1. Mn1 Ni4 Sb1 (C2/m): ML-r²SCAN G 59 GPa
2. C13H17NO3STe2 (P-1): ML-r2SCAN+rVV10 estimated E_gap 2.01 eV
3. crystalline Hf3YC4 on amorphous HfO2: ML-r²SCAN (remark: a learned potential made the glass) work of adhesion Wad for rigid separation 3.58 J/m2
4. hexagonal LiPd(10-10) contact to trigonal Ac2O3(01-11): ML-r2SCAN+rVV10 with HSE06 band edges (remark: this method failed a lab check) n-type Schottky barrier height 2.42 eV